According to ML-r2SCAN+rVV10, rhombohedral Al2O3(01-12) with a cubic BaZrO3(100) overlayer (remark: this method failed a lab check) has a work of separation of 2.23 J/m². According to ML-r2SCAN+rVV10, rhombohedral Pd20Te7(11-20) with a TiSi2(111) [Fddd] overlayer (remark: this method failed a lab check) has a work of separation of 2.85 J/m².